ML-r2SCAN gives amorphous Mg45Si42La7Ta6 oxide (remark: a learned potential made the glass) a formation energy of -3.00 eV/atom.
ML-r2SCAN gives monoclinic Rh3VO6 (Pc, monoclinic) a formation energy of -1.40 eV/atom.
ML-r2SCAN+U and HSE06 predicts that tetragonal Sr2MgCuMo2O10 (P4mm, tetragonal) has a static dielectric constant of 16.9.
ML-HSE06 + SOC gives AlAs/Si0.40625Ge0.59375 grown on Si0.0625Ge0.9375(001) (remark: this method failed a lab check) a hole barrier from the first layer into the second of -0.91 eV.
ML-r2SCAN gives the Mg–Sr exchange defect in monoclinic SrCaMg2Ge2 (Pc, monoclinic) (charge: 0) an energy to exchange two nearby atoms of 1.47 eV.
ML-HSE06 predicts that glassy 67.5SiO2–28.5La2O3–4Y2O3 (mol%) (remark: a learned potential made the glass) has an estimated gap with tail states of 5.74 eV.
ML-r2SCAN+rVV10 predicts that orthorhombic Na(NH3)2NH2 (C2221, orthorhombic) has a shear modulus of 8.3 GPa.
ML-r2SCAN+rVV10 with HSE06 band edges gives hexagonal Si3N4(11-20) covered by tetragonal MgF2(101) a valence offset (film less substrate) of -3.56 eV.
ML-r2SCAN+rVV10 with HSE06 band edges gives tetragonal Ba2ZnN2(110) covered by tetragonal HgCdTe2(100) [zincblende (110)] a valence offset (film less substrate) of 0.15 eV.
ML-r2SCAN+rVV10 gives glassy Hf0.79Y0.21O0.758N0.758 (remark: a learned potential made the glass) a density of 8.99 g/cm³.
ML-HSE06 gives cubic K9Ac2GdI9Cl9 (Pa-3, cubic) an estimated band gap of 4.63 eV.
ML-r2SCAN+rVV10 predicts that glassy 31.5Lu2O3–22.3In2O3–35.4SiO2–10.8TiO2 (mol%) (remark: a learned potential made the glass) has a density of 6.73 g/cm³.